Machine-learning estimates for possibly hypothetical materials.

ML-r²SCAN+rVV10 run on a-Zr0.84Lu0.16O0.768N0.768 (remark: a learned potential made the glass) finished: mass density (ρ) = 6.20 g cm⁻³
ML-HSE06 run on LiBaGaF6 (P312), (11-22) surface, from the bulk band edges finished: ionization potential (IP) = 10.22 eV
ML-r2SCAN run on a-(Ga2O3)0.96(Sc2O3)0.04 (remark: a learned potential made the glass) finished: ΔE_f = -2.29 eV per atom
ML-r2SCAN run on bcc phosphorus, La at infinite dilution finished: solution energy relative to the elemental solute = -1.53 eV
an ML model of a learned potential run on a-Sb13Se53S34 (at.%) finished: mass density (ρ) = 3.82 g cm⁻³
ML-r2SCAN run on Y2Ni3Si (I-42d) finished: bulk modulus = 115 GPa
ML-r²SCAN with HSE06 band edges run on CoAl deposited on 4H-SiC (000-1) (remark: this method failed a lab check) finished: barrier height Φ_Bn = 1.10 eV
ML-r2SCAN run on TiCrAg2I2O12(110) surface (I4mm) finished: γ_surf = 0.53 J/m^2
ML-HSE06 with spin–orbit coupling run on In0.5625Al0.4375P–In0.25Ga0.75As0.5P0.5 heterointerface, strained to GaAs (110) (remark: this method failed a lab check) finished: conduction-band edge of the second layer above that of the first layer = -0.10 eV
ML-r2SCAN run on amorphous Rh38Ta32Hf25Ga5 oxide (remark: a learned potential made the glass) finished: static dielectric constant ε_0 = 17.4
ML-HSE06 with spin–orbit coupling run on GaP0.25Sb0.75–In0.4375Ga0.5625As0.75P0.25 heterointerface, strained to In0.2Ga0.8As (110) (remark: this method failed a lab check) finished: valence-band edge of the first layer above that of the second layer = 0.77 eV
ML-r²SCAN+rVV10 run on C24H22Cl2AlN6Se2 (P-1) finished: effective mass of electrons = 7.3 m_0
an ML model of the study of adsorption in HSE06 (starting from r²SCAN's structures) run on RaSr3Zr10Sn2O28(010) surface (P2/c) finished: H adsorption energy (HSE06) = 0.21 eV
ML-r2SCAN run on Y3Si5ON9 (Pbcm) finished: bulk modulus = 183 GPa
ML-r²SCAN+rVV10 run on CdMnAl4S8 (P-4) finished: effective mass of electrons = 1.09 m_0
ML-r2SCAN run on YIn3 deposited on diamond (111) finished: γ_int = 3.14 J/m^2
ML-r²SCAN+U+rVV10 run on Cs3Ti2Br9 (Cmc21) (remark: without LO-TO splitting) finished: highest Γ-point phonon frequency = 276 cm⁻¹
ML-r²SCAN+rVV10 with HSE06 band edges run on NaCl (110) with a Ca3VN3 (001) overlayer finished: valence-band edge of the film above that of the substrate = 4.20 eV
ML-r2SCAN run on ScSiB (P63/mmc) finished: bulk modulus = 147 GPa
ML-r²SCAN+rVV10 with HSE06 band edges run on Ia-3 Dy2O3(110) on Fd-3m Si(110), fit 2 (remark: 4f levels left out) finished: valence-band edge of the film above that of the substrate = -3.74 eV
ML-r2SCAN run on a-(Ga2O3)0.635(SnO2)0.261(In2O3)0.104 (remark: a learned potential made the glass) finished: static dielectric constant ε_0 = 12.5
ML-r2SCAN run on alpha-chromium, Ag at infinite dilution finished: solution energy relative to the elemental solute = 1.91 eV
an ML model of a dielectric-dependent hybrid with spin–orbit coupling run on SrGeO3–KTa0.75Sb0.25O3 heterointerface, strained to La0.5Y0.5ScO3 (001) (remark: this method failed a lab check) finished: valence-band edge of the first layer above that of the second layer = 0.62 eV
ML-r²SCAN with HSE06 band edges run on FeB4 on AlN(0001) (remark: this method failed a lab check) finished: barrier height Φ_Bn = 2.44 eV